# ML estimates

La5Pd5Cu2Au8 (space group P2/c), (10-1) surface | ML-r²SCAN | surface energy σ 1.03 J/m^2
strontium zirconium cobalt germanide Sr2ZrCo2Ge3 (space group P3), (0001) facet | ML-r²SCAN | surface energy σ 0.76 J/m^2